Estimates, from a fitted model

Columns: ML-estimated volume per atom [Å^3]; ML-estimated thermal conductivity [W/(m K)]; ML-estimated elastic modulus E [GPa]; ML-estimated heat of formation [eV/atom]; ML-estimated Vickers hardness H_V [HV]
BaEu2Ir3O10 | 12.84 3.31 170 -2.02 963
LiFeSb | 17.64 4.32 71 -0.33 262
Ti3Pb5O11 | 14.49 1.54 85 -2.20 343
LaFeSbO4 | 14.58 1.75 100 -2.35 454
Ce9Sb4.9Ru0.1O5 [P4/n] | 25.4 1.70 91 -2.33 468
YGeBrO3 | 16.57 3.65 101 -2.69 466
ZrInIr2 | 16.73 36.0 234 -0.73 733
RbK2BiCl6 [C2/c, #15] | 31.7 0.498 19.0 -1.73 55
Hf6TiC | 19.53 7.7 164 -0.36 610
NaPNiS4 [I4/mcm, #140] | 21.0 2.05 37.3 -0.68 221
Sr2CaWN4 | 17.10 2.86 108 -1.12 637
FeTe4As4O10 [P21/c, #14] | 18.28 1.80 43.9 -1.08 274
Zr3TiNi4Au | 15.77 7.4 164 -0.50 871
AuC2Se | 18.56 4.02 32.2 0.42 240
Co2As3H3O9 | 11.75 2.50 63 -1.26 325
KZr2BO6 | 12.89 3.29 177 -3.27 1025
Ge4PSCl5O4 | 23.8 1.30 19.5 -1.25 187
BaCoGe | 25.8 2.92 45.6 -0.43 375
Dy3Mo29Si4Se10 | 16.62 8.5 199 -0.38 736
Sr3Sn2P4 | 27.4 1.77 70 -0.91 375
NaYTiS4 | 22.2 1.28 54 -1.79 250
AlSbTe3H9Br3 | 21.2 0.97 14.0 -0.33 95
ZnH8N4O2 | 8.06 1.96 34.4 -0.40 138
Ce0.96Sm0.04Zn0.8Sb2 | 26.5 2.82 84 -0.84 320
V5C3Cl4O4 | 14.40 6.7 84 -1.60 597
MnSn(AsO3)2 [R-3] | 13.82 2.86 82 -1.67 337
NaSnSb [P63mc] | 31.4 1.64 34.9 -0.29 144
Bi6MoO12 | 15.60 0.97 78 -1.41 325
Ba3Sc2MoO9 | 13.88 3.42 210 -3.28 946
LiAs2H5O8 [C2/c, #15] | 10.78 1.68 41.2 -1.37 183
LaMnSeF | 20.0 2.96 89 -2.45 352
YV3 | 17.70 6.9 74 0.03 348